Surrogate-model predictions

1. Hf3Si2(111)/ScSi(001): ML-estimated r²SCAN+rVV10 interfacial work of separation 2.86 J/m²
2. NbC(100)/TaO2(100): ML-estimated r²SCAN+rVV10 interfacial work of separation 0.84 J/m²
3. BaCu2O2(001)/BeS(100): ML-estimated r²SCAN+rVV10 interfacial work of separation 1.61 J/m²
4. HoTe(100)/Cu2HgSiTe4(110): ML-estimated r²SCAN+rVV10 (remark: this method failed a lab check: work of separation) interfacial work of separation 0.82 J/m²
5. YbIn(111)/KPrTe2(0001): ML-estimated r²SCAN+rVV10 (remark: this method failed a lab check: work of separation) interfacial work of separation 0.68 J/m²
6. Hf5Al3N(0001)/PtIn2(111): ML-estimated r²SCAN+rVV10 interfacial work of separation 3.16 J/m²
7. Hf(10-11)/BaSrTi2O6(100) [perovskite (110)]: ML-estimated r²SCAN+rVV10 (remark: this method failed a lab check: work of separation) interfacial work of separation 2.78 J/m²
8. Pmmn Cu3Sn(021) on Cmcm KCuO2(010): ML-estimated r²SCAN+rVV10 (remark: this method failed a lab check: work of separation) interfacial work of separation 0.74 J/m²